Surrogate-model predictions

formula & space group & case & theory & remark & result \\
\hline
wurtzite GaN & - & one Cu atom in place of a host Ga atom and Mg occupying one Ga site side by side & estimated HSE06 & shallow levels aren't counted & position of the -2/-3 level above the VBM 2.35 eV \\
α-Al2O3 & - & nearest-neighbour configuration of one Sr atom in place of a host Al atom and an extra O atom between lattice sites & surrogate HSE06 & shallow levels aren't counted & position of the +2/+1 level above the VBM 0.44 eV \\
polar orthorhombic HfO2 & - & 1NN complex of a single N atom replacing O with the N interstitial & ML-HSE06 & shallow levels aren't counted & ε(+4/+2) − E_V 1.4 eV \\
monoclinic ZrO2 & P21/c & Si on O's site next to interstitial Li & ML-HSE06 & shallow levels aren't counted & +7/+5 level, VBM-referenced 2.18 eV \\
4H-SiC & - & complex of Br replacing a C atom and S substituting for C & ML-predicted HSE06 & shallow levels aren't counted & ε(0/-1) referenced to the valence band edge 3 eV \\